Surrogate-model predictions for known or invented materials

* CaZrO₃/NaTa₀.₂₅Sb₀.₇₅O₃ heterojunction on KTaO₃(001): an ML model of a dielectric-dependent hybrid+SOC (remark: this method failed a lab check) CBO (second layer relative to the first layer) -2.63 eV
* β-In2O3/β-Al1.5Ga0.5O3 on β-In0.25Ga1.75O3(001): an ML model of a dielectric-dependent hybrid+SOC (remark: this method failed a lab check) CBO (second layer relative to the first layer) 2.19 eV